Estimates, from a fitted model

Columns: ML-estimated incompressibility [GPa]; ML-estimated Debye temperature [K]; ML-estimated enthalpy of formation [eV per atom]; ML-estimated linear thermal expansion coefficient [10⁻⁶/K]; ML-estimated rigidity modulus [GPa]
NbZn2Bi2 is 63, 187, -0.10, 12.7, 28.8
Pd4Si3 is 170, 322, -0.61, 12.8, 55
CrCaGe2O6 is 120, 512, -2.38, 8.3, 60
Hf2Sm2O7 is 180, 459, -3.84, 8.4, 94
AlTi2N0.52C0.48 is 160, 736, -0.99, 8.1, 122
Li0.92Ni0.08PdC2 is 61, 323, 0.07, 14.3, 29.6
NbNdNaKS5 is 33, 241, -1.61, 19.6, 17.5
Mg0.96Mn0.04O2H2 is 41, 570, -1.89, 14.7, 36.7
InNa6Cs3Si2Se10 is 20, 167, -1.18, 24.8, 8.9
S3IN2 is 12, 159, 0.44, 30.2, 6.5
P3 SrSi4O9 is 120, 631, -3.20, 5.9, 63
Mn1.24Sn2.76 is 60, 257, -0.06, 19.4, 35.9
BaZn(SiO3)2 is 75, 420, -3.01, 10.7, 41.5
Bi3S is 43, 141, -0.16, 16.7, 17.2
Al2.01SiO4.7F1.3H0.43 is 160, 813, -3.32, 7.3, 103
CaCuC2O6 is 80, 477, -1.88, 13.3, 37.1
Si0.95Ge0.05S2 is 20, 278, -0.83, 10.4, 12.5
Na2ZrSAu2O5 is 51, 244, -1.77, 17.7, 21.9
SrH2O2 is 32, 337, -2.01, 14.1, 19.6
Pm-3m SNi3 is 150, 355, -0.29, 13.0, 56
TaCsF6 is 13, 146, -3.43, 28.1, 6.9
Ga6Zr10N is 120, 327, -0.78, 9.9, 64
Ti3Si0.33Ge0.67C2 is 180, 729, -0.90, 9.1, 133
Y0.06Ce0.94Ru4P12 is 160, 572, -0.71, 7.2, 103